| formula | symmetry | method | remark | result |
|---|---|---|---|---|
| CsZnP3O9 | No. 146 | ML-r²SCAN | - | conduction-band effective mass 0.50 m₀ |
| Pb4MgSeS4 | I4/m | ML-r2SCAN+rVV10 | - | static relative permittivity 105 |
| In0.8125Al0.125Ga0.0625P–InxAl1−xAs (x = 0.6875) heterointerface on GaAs(001) | - | ML-HSE06 with spin–orbit coupling | this method failed a lab check | hole barrier from In0.8125Al0.125Ga0.0625P into In0.6875Al0.3125As -0.51 eV |
| CdAl2Se4 | No. 121 | ML-r2SCAN+rVV10 | - | conduction-band effective mass 0.210 m₀ |